Estimated by a model fitted to DFT

At the estimated r2SCAN+rVV10 level, orthorhombic FeB(210) grown on hexagonal Tb(10-10) shows an ideal work of separation (W_sep) of 3.6 J m-2.